At the ML-r2SCAN meta-GGA level, amorphous SiO2/HfO2 with an oxide layer of 50% Ca and 50% Na (remark: a learned potential made the glass; this method failed a lab check; the HfO2 is largely crystalline) shows a gate threshold voltage shift of -1.26 V.
According to ML-r2SCAN meta-GGA, Li4AsPH2O6 [P2_1/c] has an ε_∞ of 2.5.
According to ML-HSE06 hybrid DFT, PbMnCl5 [P21] has a predicted bandgap energy of 1.7 eV.
At the ML-r2SCAN+rVV10 level, Ni3Sn4(20-1) (C2/m)/MoS2(0001) (P6_3/mmc) (remark: this method failed a lab check) shows a separation work of 0.6 J/m^2.
At the ML-r2SCAN meta-GGA level, crystalline Ta3ScN4 on amorphous HfO2 with 7 O/nm² between them (remark: a learned potential made the glass; this method failed a lab check) shows an effective metal work function of 4.6 eV.
According to ML-HSE06 hybrid DFT, Al3NaGeSb2 [C2/c] has a predicted bandgap energy of 0.8 eV.
At the ML-r2SCAN+rVV10 level, AuI in bilayer form (remark: this method failed a lab check) shows an interfacial work of separation of 0.26 J/m^2.
At the ML-r2SCAN+rVV10 level, Tm3Ag3Sb4 (thulium silver antimonide) [I-43d] (at 300 K) shows a lattice contribution to thermal conductivity in the isotopically pure limit of 1.1 W/m·K.
According to ML-r2SCAN+rVV10 with HSE06 band edges, F-43m InP(110) on C2/c Y2SiO5(20-1) has a valence-band offset (InP minus Y2SiO5) of 2.7 eV.
At the ML-r2SCAN+rVV10 level, LaMoS3 (lanthanum molybdenum sulfide) [Pnma] (remark: without LO-TO splitting) shows an ω_max(Γ) of 385 1/cm.
At the ML-r2SCAN meta-GGA level, Ti14Ga17Fe15Co7Pd7 [P-4m2] shows a predicted bandgap energy of 0.0 eV.
At the ML-r2SCAN meta-GGA level, Ca3Cu2Ni21Ge7 [Pbam] shows a shear modulus of 67 GPa.